Approximate values from a learned model for real and hypothetical materials.

(10-1)-oriented monoclinic NaNS2O4F2 surface [P2_1/c, no. 14]
functional: ML-DFT-r2SCAN
surface energy: 0.13 J/m2

trigonal Th4ScSiGe5 [P-3m1, no. 164]
functional: ML-r²SCAN, quasi-harmonic to first order
mean linear thermal expansion at 300 K by r2SCAN: 10.1 10⁻⁶/K